Output of a DFT surrogate for possibly hypothetical materials (not calculations):

As$_{0.03}$Te$_{0.26}$Se$_{0.71}$ glass by ML-r²SCAN+rVV10 (remark: a learned potential made the glass) => Young's modulus 14.2 GPa